# Approximate values from a learned model for known or invented materials

Calculations on Cu (111) on a TiO2 (101) (anatase type) substrate with ML-r2SCAN+rVV10 (remark: this method failed a lab check) yield a work of separation of 0.79 J m⁻².